According to ML-HSE06+SOC, the interface of AlAs0.875Sb0.125 with In0.375Al0.4375Ga0.1875P, strained to GaAs (001) (remark: this method failed a lab check) has a conduction band discontinuity ΔEc (positive if higher in In0.375Al0.4375Ga0.1875P) of 0.04 eV. At the ML-r2SCAN+rVV10 level, KCa(CO3)F [P-6m2, No. 187] shows a heat of formation of -2.66 eV atom⁻¹. According to ML-r2SCAN, Sr5Mg [Cm, No. 8] has a heat of formation of 0.02 eV atom⁻¹. At the ML-r2SCAN level, Nb4Ga3Cu3W6O34 [R-3m, No. 166] shows a low-frequency dielectric constant of 28.1. According to ML-r2SCAN+rVV10, the (110) face of zinc-blende KCl has an ionisation energy of 6.41 eV. According to ML-HSE06, Ba3CaMg2Te2O12 [R3m, No. 160] has an estimated bandgap of 4.25 eV. According to ML-HSE06+SOC, the interface of GaAs0.1875Sb0.8125 with In0.1875Al0.25Ga0.5625As0.25P0.75, strained to GaSb (001) (remark: this method failed a lab check) has a conduction band discontinuity ΔEc (positive if higher in In0.1875Al0.25Ga0.5625As0.25P0.75) of -0.06 eV. According to ML-r2SCAN+D3, amorphous As58Se36Si6 (remark: a learned potential made the glass) has an estimated band gap excluding tail states of 1.55 eV. According to ML-HSE06+SOC, In0.4375Al0.5625As0.9375P0.0625/In0.375Ga0.625As on GaAs(110) (remark: this method failed a lab check) has a conduction band discontinuity ΔEc (positive if higher in In0.375Ga0.625As) of -0.35 eV. At the ML-r2SCAN level, the a-SiO2/a-HfO2 interface with Lu–Ta oxide interlayer (cation ratio 75:25) (remark: a learned potential made the glass; this method failed a lab check; the HfO2 is largely crystalline) shows a ΔVth of -0.140 V. At the ML-r2SCAN level, NpRh3 [Pm-3m, No. 221] shows a direction-averaged coefficient of linear thermal expansion (CLTE) at 300 K of 10.0 ×10⁻⁶ K⁻¹. According to ML-r2SCAN, crystalline Hf3TiC4 on top of a-ZrO2 (remark: a learned potential made the glass) has a rigid work of separation of 2.12 J/m^2. At the ML-r2SCAN level, the (100) surface of Cr2N [Fd-3m] shows a CO adsorption energy (r2SCAN) of -2.13 eV. At the ML-HSE06 level, S on the N site in La2Zr3N6 [C2/m, No. 12] (remark: further charges may be stable) shows an ε(+/0) − Ev of 1.43 eV. According to ML-r2SCAN, one barium and one tungsten atom with their lattice sites swapped in Ba2WO5 [Pnma, No. 62] (charge: 0) has a site-exchange energy for two neighboring atoms of 6.58 eV. According to ML-r2SCAN, Rb5Ga4Ge4O16F [I-4, No. 82] (remark: without LO-TO splitting) has a highest-frequency Γ mode without LO–TO splitting of 905 cm-1. According to ML-r2SCAN, a neutral missing O atom in KTl3(SeO3)2 [C2/m, No. 12] (in the oxygen-rich limit) has an energy of formation of 2.33 eV. According to ML-r2SCAN+rVV10, the (110) face of Sc2S [Pn-3m, No. 224] has a WF of 3.12 eV. According to ML-r2SCAN, crystalline Nb3Ca on top of a-Al2O3 (remark: a learned potential made the glass) has a rigid work of separation of 3.37 J/m^2. According to ML-r2SCAN+rVV10, C18H15CrNO3 [P-1, No. 2] has a mh of 25.1 mₑ. According to ML-HSE06+SOC, AlP0.375Sb0.625/AlAs0.8125P0.1875 on InP(110) (remark: this method failed a lab check) has a conduction band discontinuity ΔEc (positive if higher in AlAs0.8125P0.1875) of -0.13 eV. At the ML-HSE06 level, F vacancy in Ba2AgF8 [Immm] (remark: further charges may be stable) shows an ε(+/0) − Ev of 1.39 eV. According to ML-r2SCAN with HSE06's shift, amorphous In0.64Hf0.27Si0.09O1.68 (remark: a learned potential made the glass; this method failed a lab check) has an estimated Tauc optical gap of 3.12 eV. At the ML-r2SCAN level, CoCr3N4 [P4/mmm, No. 123] shows an estimated bandgap of 0.00 eV.